Machine-learning estimates, not calculations

compound & method & remark & work of separation [J/m²] \\
\hline
Pm-3m ScPt(111)/Pm-3m TaIr$_3$(111) stack & ML-estimated r²SCAN+rVV10 & - & 3.72 \\
Fd-3m PrPt$_2$(100)/P6$_3$/mmc MoSe$_2$(0001) stack & ML-estimated r²SCAN+rVV10 & this method failed a lab check: work of separation & 0.94 \\
Fm-3m NbC(100)/Cmcm ScGe(111) stack & ML-estimated r²SCAN+rVV10 & - & 2.05 \\
interface between Be(0001) and NaF(110) (rock salt type) & ML-estimated r²SCAN+rVV10 & this method failed a lab check: a work of adhesion's change between two substrates & 0.54 \\
Fm-3m Ir(100)/P2$_1$/c MoO$_2$(010) stack & ML-estimated r²SCAN+rVV10 & - & 2.41 \\
interface between Hf(0001) and AlF$_3$(11−20) (rhombohedral trifluoride type) & ML-estimated r²SCAN+rVV10 & this method failed a lab check: a work of adhesion's change between two substrates & 1.13 \\
Pnnm CuSe$_2$(101)/F-43m TaRuSb(100) stack & ML-estimated r²SCAN+rVV10 & this method failed a lab check: work of separation & 2.36 \\
P2$_1$2$_1$2 Pd$_7$Se$_4$(110)/Pnma Ni$_3$B(010) stack & ML-estimated r²SCAN+rVV10 & - & 3.35 \\
Pnma CoB(110)/Pbca ZnAs(010) stack & ML-estimated r²SCAN+rVV10 & this method failed a lab check: work of separation & 2.34 \\
Fm-3m K2O(111) on Fm-3m NaF(100) & ML-estimated r²SCAN+rVV10 & - & 0.24 \\
interface between Ga(010) and LaInO$_3$(010) (orthorhombic perovskite type) & ML-estimated r²SCAN+rVV10 & this method failed a lab check: a work of adhesion's change between two substrates & 2.53 \\
P4$_2$/mnm RuO$_2$(110)/P6/mmm TiB$_2$(10-12) stack & ML-estimated r²SCAN+rVV10 & - & 5.09 \\
Imm2 Cu$_2$GeTe$_3$(121)/P6$_3$/mmc Re(0001) stack & ML-estimated r²SCAN+rVV10 & - & 2.41 \\
P6$_3$/mmc Ru(0001)/R-3m KErS$_2$(10-11) stack & ML-estimated r²SCAN+rVV10 & this method failed a lab check: work of separation & 1.34 \\
P6$_3$/mmc NiSb(10-10)/P6$_3$/mmc Co(0001) stack & ML-estimated r²SCAN+rVV10 & - & 2.03 \\
F-43m TaRuSb(100)/I-42d AgAlSe$_2$(101) stack & ML-estimated r²SCAN+rVV10 & - & 1.56 \\
Pmmn Cu3Al(100) on Fm-3m K2S(111) & ML-estimated r²SCAN+rVV10 & this method failed a lab check: work of separation & 0.4 \\
P4/mmm MnPt(101) on I4/mcm Hf2Si(001) & ML-estimated r²SCAN+rVV10 & - & 3.88 \\
Pm-3m TbHg(111)/Pm-3m LaSn$_3$(111) stack & ML-estimated r²SCAN+rVV10 & - & 1.82 \\
P6$_3$/mmc Ru(0001)/P6$_3$/mmc Be(0001) stack & ML-estimated r²SCAN+rVV10 & - & 4.81 \\
P6$_3$/mmc La(0001)/R-3c Ti$_2$O$_3$(11-20) stack & ML-estimated r²SCAN+rVV10 & - & 1.86 \\
Cmcm ZrGe$_2$(010)/Fm-3m YSe(100) stack & ML-estimated r²SCAN+rVV10 & - & 1.99 \\
P6$_3$/mmc Co(10-10)/Fm-3m Ir(100) stack & ML-estimated r²SCAN+rVV10 & - & 4.73 \\
R-3c LaAlO3(10-14) on C2/c NdB3O6(10-1) & ML-estimated r²SCAN+rVV10 & - & 1.18 \\